Machine-learning estimates, not calculations

Calculations on Mo diffusing interstitially in zircon-type HfSiO4 (charge state +4) with ML-predicted HSE06 yield a migration barrier of 1.21 eV.
Calculations on interstitial Cl next to O-site F in rock-salt MgO with surrogate HSE06 (remark: shallow levels aren't counted) yield a transition level above valence band (+2/+1) of 2.53 eV.